# Surrogate-model predictions for possibly hypothetical materials

Compound; Symmetry; Theory; Average electron effective mass [m_e]
Sr4CaS5; I4/mmm; ML-r2SCAN+rVV10; 0.4
Sc2P2Se3S3; Pbca; ML-r2SCAN+rVV10; 1.6
MoB2O6; P21; ML-r2SCAN+U; 4
Sc2US5; Pnma; ML-DFT (r2SCAN); 2.2